ML-r²SCAN with HSE06 band edges predicts that the VRh3/AlGaSb2 (001) contact (remark: this method failed a lab check) has an electron injection barrier of 0.6 eV.

ML-HSE06 with spin–orbit coupling gives GaP0.4375Sb0.5625/In0.375Ga0.625As on InP(001) (remark: this method failed a lab check) a ΔEv (GaP0.4375Sb0.5625 relative to In0.375Ga0.625As) of 0.3 eV.

ML-DFT-r2SCAN predicts that the Al3Ni2Si(111) surface in No. 227 has a r²SCAN adsorption energy of H of -0.6 eV.

ML-DFT-r2SCAN gives YAu3Ir4 in P4/mmm a ΔEf of -0.1 eV per atom.

ML-DFT-r2SCAN gives MgRh3Zn2 in P-3m1 a ΔEf of -0.5 eV per atom.

ML-DFT-PBEsol predicts that the (221) surface of Ni5ZnGa2 in Cmmm has a surface energy σ of 1.9 J m⁻².

ML-r²SCAN+rVV10 predicts that the FeTe2 homobilayer (remark: this method failed a lab check) has a work of adhesion (Wad) of 0.45 J m⁻².

ML-r²SCAN+U predicts that Al2Ni5O8 in No. 71 has an effective mass of electrons of 2.4 m0.

ML-DFT-r2SCAN predicts that the (001) surface of Sc3Ta3N8 in Pc has a surface energy σ of 1.5 J m⁻².

ML-DFT-r2SCAN gives amorphous Zr54Te46 oxide (remark: a learned potential made the glass) a dielectric constant κ (static) of 19.

ML-DFT-HSE06 gives LiSbS2 in R-3 a predicted band gap of 2.1 eV.

ML-r²SCAN+rVV10 with HSE06 band edges gives ML ZrS2/Cr (100) (remark: this method failed a lab check) an electron injection barrier of 0.7 eV.

ML-DFT-r2SCAN gives the AuHf10Sb6(11-21) surface in No. 162 a surface energy σ of 1.3 J m⁻².

ML-r²SCAN with HSE06 band edges predicts that the VFe/diamond (110) contact (remark: this method failed a lab check) has an electron injection barrier of 4.2 eV.

ML-r²SCAN+U gives the AgCoO4Pa(101) surface in No. 6 a surface energy σ of 0.8 J m⁻².

ML-DFT-r2SCAN gives an isolated Pt impurity in silver (Ag) a solution enthalpy referenced to the pure solute element of 0.0 eV.